Estimated by a model fitted to DFT

compound	method	remark	work of separation W_sep [J/m²]
Sn(100) in contact with VN(110)	estimated r2SCAN+rVV10	this method has passed no lab check, and failed one on pairs that react	1.75
R-3c Fe2O3(0001) on P63/mmc LiNbO2(0001)	estimated r2SCAN+rVV10	-	2.09
film of bcc W(110) on cubic KMgF3(110)	estimated r2SCAN+rVV10	this method failed a lab check: work of separation	0.7
film of orthorhombic CrB(021) on fcc Ag(110)	estimated r2SCAN+rVV10	-	2.41
film of rock-salt TbAs(100) on C15 YNi2(100)	estimated r2SCAN+rVV10	-	2.18
film of fcc Co(111) on orthorhombic ScGe2(001)	estimated r2SCAN+rVV10	-	3.19
Fm-3m Fe3Al(110) on R-3m BaTiF6(01-12)	estimated r2SCAN+rVV10	this method failed a lab check: work of separation	0.71
film of tetragonal Ba4As2O(001) on rhombohedral CaCO3(10-14)	estimated r2SCAN+rVV10	-	0.58
Pm-3n Nb3Au(110) on Cmcm TiSi2(021)	estimated r2SCAN+rVV10	-	4.21
Pbam PbZrO3(001) on Fm-3m GeTe(100)	estimated r2SCAN+rVV10	-	0.79
film of hexagonal Nb3S4(10-10) on tetragonal ZrSiS(001)	estimated r2SCAN+rVV10	-	1.11
film of 1T-PtTe2(0001) on trigonal Ge2Sb2Te5(0001)	estimated r2SCAN+rVV10	this method failed a lab check: work of separation	0.43
film of orthorhombic Ru5Si3(010) on rhombohedral Sb2TeSe2(0001)	estimated r2SCAN+rVV10	this method failed a lab check: work of separation	1.28
film of L12 NbIr3(110) on orthorhombic Ru2Si(001)	estimated r2SCAN+rVV10	-	5.95
film of TiSi2(010) [Fddd] on orthorhombic V6Si5(110)	estimated r2SCAN+rVV10	-	3.58
I4/mmm MoSi2(110) on Fm-3m AgCl(100)	estimated r2SCAN+rVV10	this method failed a lab check: work of separation	1.3
film of cubic LaZn(100) on cubic NdSe(100)	estimated r2SCAN+rVV10	-	1.32
film of orthorhombic KCuO2(010) on trigonal MgO2H2(0001)	estimated r2SCAN+rVV10	-	0.45
Fddd Sc2Te3(001) on R-3m NaTmS2(10-14)	estimated r2SCAN+rVV10	-	0.54
P63/mmc Ru2B3(10-12) on P63/mmc Zr2InN(0001)	estimated r2SCAN+rVV10	-	4.99
Pm-3m PaIr3(110) on P4132 Mo3Al2C(100)	estimated r2SCAN+rVV10	-	4.7
film of cubic SrO(100) on rhombohedral Bi2Te2Se(0001)	estimated r2SCAN+rVV10	-	0.36
film of rhombohedral B13C2(01-12) on orthorhombic Ge2ON2(110)	estimated r2SCAN+rVV10	this method failed a lab check: work of separation	3.91
film of hexagonal V2AlC(0001) on hexagonal BaAgSb(10-10)	estimated r2SCAN+rVV10	this method failed a lab check: work of separation	1.75
P4/nmm PbBrF(001) on Fd-3m ZnGa2O4(100)	estimated r2SCAN+rVV10	-	0.92
film of rhombohedral NaNO3(10-11) on monoclinic Ta2O5(100)	estimated r2SCAN+rVV10	-	0.58
film of cubic BaO(100) on tetragonal BaMoO4(001)	estimated r2SCAN+rVV10	-	0.66
Cu(001) in contact with C54-structured TiSi2(010)	estimated r2SCAN+rVV10	this method has passed no lab check, and failed one on pairs that react	3.31
film of cubic VH2(111) on cubic CeO2(111)	estimated r2SCAN+rVV10	this method failed a lab check: work of separation	1.13
film of fcc Cu(111) on γ′-Cu3Al(001)	estimated r2SCAN+rVV10	-	3.38
P-43m Cu3TaSe4(100) on P4/nmm LaSF(001)	estimated r2SCAN+rVV10	-	0.84
Pb(001) in contact with 4H-structured SiC(10−10)	estimated r2SCAN+rVV10	this method failed its lab check	1.71